Within ML-r²SCAN, LaHf3GePt13 (R-3m) is found to have a bulk modulus of 207 GPa.
Within ML-r²SCAN with HSE06's shift, amorphous Pd61Nb23W16 oxide (remark: a learned potential made the glass; this method failed a lab check) is found to have an estimated Tauc gap of 3.47 eV.